cubic ruthenium silicide RuSi (space group P2_13, #198), P incorporated on the Si sublattice
functional: ML-DD-RSH-CAM
remark: further charges may be stable
transition level below conduction band (0/-1): 0.05 eV

LaSn3/β-Ga2O3(001) stack
functional: ML-r²SCAN with HSE06 band edges
remark: this method failed a lab check
hole barrier: 4.05 eV

LaCuAsH (space group P-3m1)
functional: ML-r²SCAN
spin polarisation of current: 28 %

tetragonal europium ruthenium silicide EuRu2Si2 (space group I4/mmm, #139)
functional: ML-r²SCAN
Young's modulus: 185 GPa

tetragonal Sc-Ir-Al compound Sc4IrAl3 (space group P4/mmm, #123)
functional: ML-r²SCAN
elastic constant (C66): 87.4 GPa

tetragonal Sr2YSbO6 (space group I4/m, #87)
functional: ML-r²SCAN shifted to the HSE06 gap
refractive index at 589 nm: 1.90

orthorhombic MgB2SiN4 (space group Pmn2_1, #31), at 300 K
functional: ML-r²SCAN
median free path (heat carriers): 143 nm

monoclinic calcium lead oxide Ca5PbO6 (space group C2/m, #12)
functional: ML-r²SCAN+U shifted to the HSE06 gap
Abbe number: 24.3